Estimates from a network trained on simulations for known or invented materials (not simulated directly).

ML-r2SCAN+rVV10 run on a-HfTaSrON (27.6 at.% Hf, 8.3 at.% Ta, 1.9 at.% Sr, 31.1 at.% O and 31.1 at.% N) (remark: a learned potential made the glass) finished: formation energy = -2.57 eV/atom
ML-HSE06 run on CsNaV2Si4O12 (space group C2/m) finished: predicted band gap = 3.32 eV